# Output of a DFT surrogate (not first-principles results)

When rhombohedral Ti3Rh4 intermetallic in R-3, no. 148 is calculated with ML-DFT (r2SCAN), the cohesive energy is 5.90 eV atom⁻¹.
When a cubic Fe(100)/hexagonal V2AlC(0001) junction is calculated with ML-r2SCAN+rVV10, the contact potential difference is -0.99 eV.